# Machine-learning estimates for real and hypothetical materials

* CsBeAs in P63/mmc, (0001) face, from the bulk band edges: ML-DFT-r2SCAN IP 1.72 eV
* a-Hf0.68Al0.21Ca0.06La0.05O1.81: ML-DFT-r2SCAN (remark: a learned potential made the glass) low-frequency dielectric constant 17.1